# A fitted model's guesses (not simulated directly)

At the ML-hybrid DFT (HSE06) level, a Li-on-Zn substitution in tetragonal magnesium zinc tin arsenide MgZnSn2As4 (No. 82) (remark: further charges may be stable) shows a (0/-1) defect level above the top of the valence band of 0.02 eV.
At the ML-hybrid DFT (HSE06) level, a Sb-on-Ge substitution in wurtz-stannite Ag2CdGeS4 (remark: further charges may be stable) shows a (0/-1) defect level above the top of the valence band of 1.44 eV.
According to ML-r2SCAN with HSE06 band edges, antisite Cu on the Sc sublattice in monoclinic lanthanum scandium copper selenide La2Sc3Cu5Se10 (No. 14) (remark: further charges may be stable) has a (0/-1) defect level above the top of the valence band of 0.09 eV.
At the ML-r2SCAN with HSE06 band edges level, N on O's site in Sr2In2O5 (C2/m) (remark: further charges may be stable) shows a (0/-1) defect level above the top of the valence band of 1.61 eV.
According to ML-hybrid DFT (HSE06), antisite Hf on the Ni sublattice in orthorhombic nickel hafnium oxide NiHf2O5 (No. 63) (remark: further charges may be stable) has a (0/-1) defect level above the top of the valence band of 4.27 eV.
At the ML-r2SCAN with HSE06 band edges level, a Si-on-N substitution in orthorhombic barium zinc titanium nitride BaZnTi2N4 (No. 40) (remark: further charges may be stable) shows a (0/-1) defect level above the top of the valence band of 1.70 eV.
According to ML-r2SCAN with HSE06 band edges, a Mg-on-Zn substitution in tetragonal As4Ga2SiZn (No. 121) (remark: further charges may be stable) has a (0/-1) defect level above the top of the valence band of 1.93 eV.
According to ML-DD-RSH-CAM, a missing Cs atom in monoclinic cesium scandium hafnium sulfide CsSc13Hf6S32 (No. 10) (remark: further charges may be stable) has a (0/-1) defect level above the top of the valence band of 0.48 eV.
According to ML-r2SCAN with HSE06 band edges, a Li-on-Zn substitution in rhombohedral AsGaSZn (No. 160) (remark: further charges may be stable) has a (0/-1) defect level above the top of the valence band of 0.04 eV.
According to ML-DFT (r2SCAN), a Na-on-Si substitution in zircon-type HfO4Si (remark: further charges may be stable) has a (0/-1) defect level above the top of the valence band of 1.36 eV.
At the ML-hybrid DFT (HSE06) level, a Li-on-Mg substitution in rhombohedral C2CaMgO6 (No. 148) (remark: further charges may be stable) shows a (0/-1) defect level above the top of the valence band of 0.81 eV.
At the ML-r2SCAN+rVV10 with HSE06 band edges level, Li on Cd's site in MgCdTe2 (I-42d) (remark: further charges may be stable) shows a (0/-1) defect level above the top of the valence band of 0.32 eV.